These calculated values have been blurred a little, so none is exact

Formula; Space group; Case; Functional; Remark; Result
4H-SiC; -; F–P defect pair (FC–PC); approximate HSE06 hybrid DFT; at or just beyond a band edge in HSE06; acceptor ionization energy (-/0) 2.93 eV
beta-Si3N4; -; Ge–P defect pair (GeSi–PSi); approximate HSE06 hybrid DFT; -; E_bind (energy released on pairing) for Ge_Si^{0} + P_Si^{+} ⇌ (Ge_Si–P_Si)^{+} -0.01 eV
β-Ga2O3; C2/m; F on O's site next to N on O's site; approximate HSE06 hybrid DFT; F_O–N_O(+4) may not be converged; (2+/4+) charge transition level above the VBM 0.59 eV
CuAu-type InGaAs2; -; S–vacancy defect pair (SAs–VGa), alloy with ordered site occupancy; approximate HSE06 hybrid DFT; v_Ga can rearrange into a lower defect; E_bind (energy released on pairing) for Fermi level at the conduction band minimum 1.23 eV
monoclinic ZrO2; P21/c, monoclinic; Hf–La defect pair (HfZr–LaZr); approximate HSE06 hybrid DFT; -; (-/0) charge transition level below the CBM 4.43 eV
zinc-blende GaAs; F-43m; vacancy of Ga next to interstitial H; approximate HSE06 hybrid DFT; "v_Ga–H_i can rearrange into a lower defect; v_Ga can rearrange into a lower defect"; E_bind (energy released on pairing) for V_Ga^{-} + H_i^{+} ⇌ (V_Ga–H_i)^{0} 1.38 eV
α-quartz SiO2; P3221, trigonal; substitutional C on the O site (CO); approximate HSE06 hybrid DFT; -; (2-/-) charge transition level above the VBM 5.76 eV
zircon-type ZrSiO4; -; migration of the Hf interstitial, charge state +4; approximate r2SCAN meta-GGA; -; migration barrier Em in the [0 0 1] direction 1.06 eV
θ-Al2O3; -; Hf–N defect pair (HfAl–NO); approximate HSE06 hybrid DFT; -; E_bind (energy released on pairing) for Hf_Al^{0} + N_O^{-} ⇌ (Hf_Al–N_O)^{-} 0.26 eV
wurtzite AlN; P63mc, hexagonal; Be–H defect pair (Be_Al–H_i); approximate HSE06 hybrid DFT; -; E_bind (energy released on pairing) for Be_Al^{-} + H_i^{+} ⇌ (Be_Al–H_i)^{0} 2.02 eV
bixbyite In2O3; -; Ge–W defect pair (GeIn–WIn); approximate HSE06 hybrid DFT; -; E_bind (energy released on pairing) for Ge_In^{+} + W_In^{3+} + 2 e⁻ ⇌ (Ge_In–W_In)^{2+} -0.88 eV
diamond cubic Si; Fd-3m, cubic; In–P defect pair (InSi–PSi); approximate HSE06 hybrid DFT; -; E_bind (energy released on pairing) for In_Si^{-} + P_Si^{+} ⇌ (In_Si–P_Si)^{0} 0.96 eV